Estimated by a model fitted to DFT

* face-centered cubic Th (111)/anti-ThCr2Si2-type La2BiO2 (103) stack: ML-r2SCAN+rVV10 separation work 1.6 J m⁻²
* B35 CoSn (0001)/cubic YB6 (111) stack: ML-r2SCAN+rVV10 separation work 2.73 J m⁻²
* hexagonal Hf (0001)/rhombohedral B13C2 (01-15) stack: ML-r2SCAN+rVV10 separation work 5.21 J m⁻²
* Fm-3m Pt(110) on R-3m NaHoS2(0001): ML-r2SCAN+rVV10 (remark: this method failed a lab check: work of separation) separation work 1.28 J m⁻²
* cubic Mo3Si (100)/scheelite-type SrZnF4 (001) stack: ML-r2SCAN+rVV10 (remark: this method failed a lab check: work of separation) separation work 0.85 J m⁻²
* body-centered cubic Mo (110)/tetragonal Nb3Si2 (111) stack: ML-r2SCAN+rVV10 separation work 4.36 J m⁻²
* CoSi2 (111) (fluorite structure) with a Tl (0001) overlayer: ML-r2SCAN+rVV10 (remark: this method has passed no lab check, and failed one on pairs that react) ideal work of separation (W_sep) 1.5 J m⁻²
* SiC (110) (F-43m)/orthorhombic LaLuO3 (001) stack: ML-r2SCAN+rVV10 separation work 2.47 J m⁻²